{"formula": "In2 Mg1 Sc2", "sg": "P4/mbm", "xc": "ML-HSE06", "estimated band gap [eV]": 0.00}
{"formula": "As2 Cs4 K1 Rb1", "sg": "P-6m2", "xc": "ML-HSE06", "estimated band gap [eV]": 0.43}
{"formula": "Ba1 Br6 Ca2", "sg": "P-31m", "xc": "ML-HSE06", "estimated band gap [eV]": 5.98}
{"formula": "As2 Be3", "sg": "P4_2/nmc", "xc": "ML-HSE06", "estimated band gap [eV]": 1.12}
{"formula": "Hf2 S4 Sb1", "sg": "P4mm", "xc": "ML-HSE06", "estimated band gap [eV]": 0.00}
{"formula": "Au1 Bi1 Hf1 Te4", "sg": "Pnma", "xc": "ML-HSE06", "estimated band gap [eV]": 0.73}
{"formula": "Al1 Be2 Co12 Cu1 Mg4 Te20", "sg": "P1", "xc": "ML-HSE06", "estimated band gap [eV]": 1.36}
{"formula": "Hf7 O16 Sr2", "sg": "R-3", "xc": "ML-G0W0 with spin-orbit coupling", "estimated band gap [eV]": 6.64}
{"formula": "Al1 Cs1 Se2", "sg": "I-42d", "xc": "ML-HSE06", "estimated band gap [eV]": 3.81}
{"formula": "Li1 Pr1 Sb1", "sg": "P4/nmm", "xc": "ML-HSE06", "remark": "4f levels left out", "estimated band gap [eV]": 0.00}
{"formula": "Br3 Ge1 Pb2", "sg": "P-3m1", "xc": "ML-HSE06", "estimated band gap [eV]": 1.00}
{"formula": "Hg1 Na8 S3 Se3 Sn1 Te1", "sg": "P1", "xc": "ML-HSE06", "estimated band gap [eV]": 2.43}